Rough figures, taken from calculations and perturbed at random

Task: estimate the approximate HSE06 result for a W–Ba defect pair (W_Hf–Ba_Hf) in monoclinic HfO2 [P21/c, #14] (remark: the host may rearrange around Ba_Hf–W_Hf(+2)).
Answer: transition level below conduction band (+2/+1) 4.98 eV

Q: What does approximate HSE06 give for a C–As defect pair (C_Si–As_Si) in alpha-quartz SiO2 (remark: the host may rearrange around As_Si–C_Si(-1))?
A: The transition level below conduction band (+1/-1) is 3.71 eV.

Task: estimate the approximate HSE06 result for a Se–F defect pair (Se_S–F_S) in molybdenite (MoS2) [P63/mmc, #194] (remark: F_S–Se_S(0) has its parts in two layers).
Answer: transition level below conduction band (+1/0) 0.89 eV